## Ag5Ba3Dy4Ti4O24 (space group P2/m, no. 10), neutral vacant O site, under oxygen-rich conditions
ML-r2SCAN results
E_f: 0.38 eV

## a-Ta2Zr2O9/single-layer MoS2 gate stack
ML-r²SCAN with hybrid band edges results
remark: a learned potential made the glass; this method failed a lab check
conduction-edge offset (Ta2Zr2O9 relative to MoS2): 1.42 eV